Surrogate-model predictions

{"compound": "zircon-type hafnium silicate", "system": "V_{O}-Y_{Si}", "method": "estimated HSE06", "binding energy for Fermi energy at the valence band edge (energy released on pairing) [eV]": 1.4}
{"compound": "WC-type tantalum nitride", "space_group": "P-6m2", "system": "V_{N}-mediated Ga_{N} diffusion", "method": "ML-estimated r2SCAN", "migration barrier [eV]": 4.97}
{"compound": "ordered Hf0.5Zr0.5O2", "space_group": "Pc", "system": "V_{Zr}-Cu_{Zr}, long-range-ordered alloy", "method": "ML-estimated HSE06", "remark": "shallow levels aren't counted", "(-2/-3) charge transition level above the VBM [eV]": 1.95}
{"compound": "zinc-blende GaAs", "space_group": "F-43m", "system": "Cu on Ga's site next to Mg on Ga's site", "method": "ML-HSE06", "binding energy for (Cu_{Ga}–Mg_{Ga})⁰ formed from Cu_{Ga}⁰ + Mg_{Ga}⁻¹ + h⁺ (energy released on pairing) [eV]": 0.16}
{"compound": "SnO2", "space_group": "P42/mnm", "system": "Ti migration by the interstitial mechanism, rutile, charge +2", "method": "ML-estimated HSE06", "migration barrier [eV]": 1.18}
{"compound": "InGaZnO4", "space_group": "P2/m", "system": "Cd on Ga's site next to a vacancy of In, an ordered alloy", "method": "ML-predicted HSE06", "binding energy for (Cd_{Ga}–V_{In})⁺¹ formed from Cd_{Ga}⁺¹ + V_{In}⁰ (energy released on pairing) [eV]": 1.18}
{"compound": "fluorite ceria", "system": "In_{Ce}-C_{O}", "method": "surrogate HSE06", "remark": "shallow levels aren't counted", "(-1/-2) charge transition level above the VBM [eV]": 2.81}
{"compound": "sapphire (alumina)", "system": "Na_{Al}-Lu_{Al}", "method": "estimated HSE06", "binding energy for (Lu_{Al}–Na_{Al})⁺² formed from Lu_{Al}⁺¹ + Na_{Al}⁺¹ (energy released on pairing) [eV]": 0.4}
{"compound": "alpha-tin monoxide", "system": "N_{i}-B_{Sn}", "method": "estimated HSE06", "binding energy for neutral pair from neutral constituents (energy released on pairing) [eV]": 1.68}
{"compound": "β-Si3N4", "space_group": "P63/m", "system": "Ga on N's site next to Ta on Si's site", "method": "ML-HSE06", "binding energy for (Ga_{N}–Ta_{Si})⁻² formed from Ga_{N}⁻¹ + Ta_{Si}⁻¹ (energy released on pairing) [eV]": 1.41}
{"compound": "wurtzite GaN", "space_group": "P63mc", "system": "Fe on Ga's site next to Hf on Ga's site", "method": "ML-HSE06", "remark": "shallow levels aren't counted", "(+1/0) charge transition level above the VBM [eV]": 2.14}
{"compound": "magnesium oxide (MgO)", "space_group": "Fm-3m", "system": "Ti_{Mg}-Ti_{Mg}", "method": "ML-HSE06", "binding energy for Fermi energy at the conduction band edge (energy released on pairing) [eV]": 0.35}
{"compound": "4H-silicon carbide", "space_group": "P63mc", "system": "Cr_{i} migration, q=+3", "method": "ML-predicted r2SCAN", "migration barrier [eV]": 2.95}
{"compound": "disilicon dinitride oxide (Si2N2O)", "space_group": "Cmc21", "system": "V_{N}-Zr_{Si}", "method": "estimated HSE06", "binding energy for (Zr_{Si}–V_{N})⁺¹ formed from Zr_{Si}⁰ + V_{N}⁺¹ (energy released on pairing) [eV]": 1.33}
{"compound": "monoclinic hafnium oxide", "space_group": "P21/c", "system": "W_{Hf}-As_{Hf}", "method": "ML-predicted HSE06", "remark": "shallow levels aren't counted", "(-1/-3) charge transition level above the VBM [eV]": 4.71}
{"compound": "ordered zinc-blende Si0.5Ge0.5", "space_group": "F-43m", "system": "Cr_{i} migration, q=-1", "method": "ML-estimated r2SCAN", "migration barrier [eV]": 0.76}
{"compound": "cubic BAs", "space_group": "F-43m", "system": "interstitial Be next to interstitial Co", "method": "ML-HSE06", "binding energy for (Be_{i}–Co_{i})⁺¹ formed from Be_{i}⁰ + Co_{i}⁺¹ (energy released on pairing) [eV]": 0.4}
{"compound": "zinc-blende cadmium telluride", "space_group": "F-43m", "system": "interstitial vanadium diffusion, q=+1", "method": "ML-HSE06", "migration barrier [eV]": 0.62}
{"compound": "quartz (silica)", "space_group": "P3221", "system": "P_{Si}-Nb_{Si}", "method": "surrogate HSE06", "binding energy for (Nb_{Si}–P_{Si})⁰ formed from Nb_{Si}⁻¹ + P_{Si}⁺¹ (energy released on pairing) [eV]": 1.95}
{"compound": "AlAs", "space_group": "F-43m", "system": "Sr migration by the vacancy mechanism, zinc-blende, on Al's site, paired with a vacancy of Al, charge -4", "method": "surrogate HSE06", "migration barrier [eV]": 2.29}
{"compound": "hexagonal boron nitride", "space_group": "P63/mmc", "system": "V_{N}-mediated Br_{N} diffusion, q=-1", "method": "ML-r2SCAN", "migration barrier [eV]": 5.54}
{"compound": "ZnS", "space_group": "F-43m", "system": "W migration by the interstitial mechanism, zinc-blende, charge +1", "method": "ML-HSE06", "migration barrier [eV]": 1.05}
{"compound": "rhombohedral lithium tantalate", "space_group": "R3c", "system": "Sb_{i} migration, q=-1", "method": "estimated HSE06", "migration barrier [eV]": 0.88}
{"compound": "monoclinic gallium oxide", "system": "Mg_{Ga}-Ca_{Ga}", "method": "surrogate HSE06", "binding energy for neutral pair from neutral constituents (energy released on pairing) [eV]": 0.55}
{"compound": "wurtzite aluminum nitride", "space_group": "P63mc", "system": "Cr_{i}-Al_{i}", "method": "ML-estimated HSE06", "remark": "shallow levels aren't counted", "(0/-1) charge transition level above the VBM [eV]": 5.17}
{"compound": "bixbyite scandium oxide", "system": "V_{O}-Ag_{Sc}", "method": "surrogate HSE06", "binding energy for (Ag_{Sc}–V_{O})⁺² formed from Ag_{Sc}⁰ + V_{O}⁺² (energy released on pairing) [eV]": 0.95}
{"compound": "diamond (carbon)", "system": "Si_{C}-Bi_{C}", "method": "ML-predicted HSE06", "binding energy for (Bi_{C}–Si_{C})⁻¹ formed from Bi_{C}⁻¹ + Si_{C}⁰ (energy released on pairing) [eV]": -1.03}
{"compound": "cuprite Cu2O", "system": "O-on-Cu antisite neighboring a B dopant on a Cu site", "method": "ML-predicted HSE06", "remark": "shallow levels aren't counted", "(+1/0) charge transition level above the VBM [eV]": 1.29}
{"compound": "zinc-blende ZnSe", "space_group": "F-43m", "system": "S_{i} migration, q=0", "method": "ML-predicted r2SCAN", "migration barrier [eV]": 0.68}
{"compound": "bcc tungsten", "space_group": "Im-3m", "system": "V_{W}-mediated Mn_{W} diffusion", "method": "surrogate r2SCAN", "migration barrier [eV]": 1.96}
{"compound": "zinc-blende GaP", "space_group": "F-43m", "system": "Be on Ga's site next to Be on Ga's site", "method": "ML-predicted HSE06", "binding energy for neutral pair from neutral constituents (energy released on pairing) [eV]": -0.4}
{"compound": "zinc-blende ZnTe", "space_group": "F-43m", "system": "H_{i} migration, q=-1", "method": "ML-predicted r2SCAN", "migration barrier [eV]": 0.88}